Estimates, from a fitted model

For each compound: ML-estimated elastic constant C11 [gigapascals]; ML-estimated thermal conductivity [W/(m K)]; ML-estimated formation enthalpy [eV/atom]; ML-estimated highest phonon frequency [cm⁻¹]
Re0.87Os0.13 627 40.4 -0.09 168
Mg0.19Nb0.81PbO3 153 1.22 -2.29 822
Ge0.4Zr0.6C0.94 295 18.9 -0.40 822
ZrPd0.25N0.75 343 16.6 -1.58 547
TaNi 293 24.8 -0.26 260
TiNbZr0.75Hf0.25 143 13.5 -0.06 261
CaMg(TiO3)2 (R-3, #148) 304 3.61 -3.36 762
Si0.96Ga0.04 145 30.8 -0.02 526
Zn0.74Fe0.18Mg0.072Ca0.008Al2O4 (Fd-3m) 290 7.4 -3.05 799
Cs2SBr6 18.6 0.56 -1.01 305
FBi3 79 7.9 -0.68 174
Cs2Pd0.9O0.1Br6 17.3 0.55 -1.14 302
ZrFe2Si2 287 8.5 -0.64 454
La2Ga2Ge5 110 14.1 -0.56 246
Al0.3Pt3.7 357 40.9 -0.15 231
Mo3Sb4.66V2.34 174 7.6 -0.16 285
TaTiMn 252 13.5 -0.14 339
CsLi 6.4 16.7 0.03 221
In0.8Cr0.2 105 2.76 0.00 236
Mg0.99Mn0.01O2H2 159 15.7 -1.92 4014
NaCdF3 116 2.27 -2.62 450
CaAl3Ti3SbAu 177 4.94 -0.59 369
Ti2Ge 242 19.0 -0.65 351
NbW 372 133 -0.07 239